Machine-learning estimates, not calculations

Within ML-HSE06, the S-on-O substitution paired with the Zr_Al substitutional defect at nearest-neighbour distance in α-Al2O3 (space group R-3c) is found to have a binding energy of the neutral pair of 0.31 eV.
An I atom occupying an O site paired with a N_i interstitial in monoclinic HfO2 (space group P21/c) was studied in estimated HSE06, where its binding energy when E_F lies at the host's own trapped hole's level equals -2.38 eV.
Within ML-HSE06 hybrid DFT, a vanadium-on-carbon substitution next to a vanadium-on-silicon substitution in 4H-SiC is found to have a binding energy for neutral defects (positive means attraction) of 1.58 eV.